Machine-learning estimates, not calculations

1. InGaAs2, Si(i) [-2], ordered zinc-blende: surrogate HSE06 migration energy 0.82 eV
2. hexagonal La2O3, Be_La-Li_i pair: ML-predicted HSE06 binding energy with pair and constituents neutral 4.78 eV
3. zinc-blende InP [F-43m], first-neighbour pair formed by the C interstitial and an extra H atom between lattice sites: ML-estimated HSE06 binding energy for E_F pinned at mid-gap 1.4 eV
4. ZrO2 [P21/c], interstitial niobium diffusion, monoclinic, charge +5: ML-estimated HSE06 diffusion barrier 2.18 eV
5. wurtzite ZnO [P63mc], Nb-on-Zn substitution as a nearest neighbour of substitutional Sn on the Zn site: ML-estimated HSE06 (remark: shallow levels aren't counted) charge transition level (+3/+2) below the conduction band minimum 0.81 eV
6. alpha-GaN, nearest-neighbour pair of one Cr atom in an interstitial position and a single N interstitial: ML-predicted HSE06 binding energy of the pair in charge state 0 2.02 eV
7. α-Al2O3, 1NN complex of Li substituting for Al with one H atom in an interstitial position: ML-HSE06 stabilization energy of the pair in Li_Al(+1) + H_i(+1) → Li_Al–H_i(+2) 0.62 eV
8. HfZrO4 [Pc], Sb_Zr-O_i pair, an ordered alloy: ML-estimated HSE06 neutral binding energy 1.64 eV